Estimated by a model fitted to DFT

P_O with a neighbouring V_O with charge +1 in SrTiO3 (tetragonal) was studied in surrogate HSE06, where its activation energy for migration equals 1.28 eV. P on the Si site paired with a Na atom at an interstitial site in β-Si3N4 was studied in ML-estimated HSE06, where its binding energy associated with P_Si(-1) + Na_i(+1) → P_Si–Na_i(0) equals 1.56 eV. S in interstitial configuration in the 0 charge state in orthorhombic YF3 was studied in ML-estimated r2SCAN, where its energy barrier for diffusion (excluding formation) equals 0.55 eV. Ti at an Al site paired with a Na_i interstitial in wurtzite AlN was studied in ML-HSE06, where its binding energy (positive if they attract) (Ti_Al(0) + Na_i(+1) → Ti_Al–Na_i(+1)) equals 0.3 eV.